Surrogate-model predictions

{"compound": "film of SrTl(111) on trigonal SiO2(01-11)", "method": "ML-r2SCAN+rVV10", "remark": "this method failed a lab check: work of separation", "work of separation per unit area [J/m2]": 1.73}